Predictions of a model fitted to DFT for possibly hypothetical materials (not simulated directly):

| compound | space group | method | net magnetization [μB per atom] |
|---|---|---|---|
| Sr5Sc6O14 | Cmc21 | ML-DFT (r2SCAN) | 0.000 |